Note: every value here is a machine-learned estimate of the named method's result; none was calculated or measured. Some random noise has been added.

[ML-predicted HSE06] The neutral-pair binding energy (positive when the pair is more stable than its separate neutral parts) for zinc-blende GaSb containing the Hf interstitial and a single Br atom replacing Sb as nearest neighbours is 1.26 eV.
Going by ML-predicted HSE06, the complex binding energy (sum of the two neutral formation energies minus that of the neutral pair) for the 1NN complex of Sn occupying one Si site with In on the Si sublattice in SiGe (F-43m) should be 0.73 eV.
The relaxed film-substrate work of separation for the RuAl(110)/TaB(111) (CrB structure) interface with 7.9e14 N atoms per square centimetre (remark: not checked against measurements), according to ML-predicted r2SCAN, is 2.7 J/m².
The short answer is that the ML-predicted r2SCAN relaxed separation work (lower of the values for leaving the impurity on the film or on the substrate) for the RuAl(110)-on-aluminium diboride-type YB2(10-11) interface carrying 1.3e15 S atoms per square centimetre (remark: not checked against measurements) is about 1.6 J/m2.
Question: For the Cu(111)/Ti2N(111) (anti-rutile structure) junction incorporating Zr impurities at 7.8e14 cm⁻² (remark: this method has passed no lab check, and failed one on pairs that react), what is the relaxed film-substrate work of separation in ML-predicted r2SCAN+rVV10? Answer: 3.41 J/m².
When a layer of Mo(110) on a substrate of rock salt-type CaO(110) with F impurities at 1.2e15 cm⁻² sandwiched between them (remark: this method failed a lab check: a work of adhesion's change between two substrates) is treated with ML-predicted r2SCAN+rVV10, the interfacial work of separation is 1.5 J/m2.
Applied to the Pd interstitial paired with a single Zr atom replacing Ge at nearest-neighbour distance in SiGe (F-43m), ML-predicted HSE06 gives the binding energy (neutral pair relative to its separate neutral parts, positive if bound) as 2.10 eV.
Checked the ML-predicted HSE06 neutral-pair binding energy (positive when the pair is more stable than its separate neutral parts) for Bi occupying one Ge site immediately neighbouring Ag at a site normally held by Ge in Ge (Fd-3m) and got 1.05 eV.
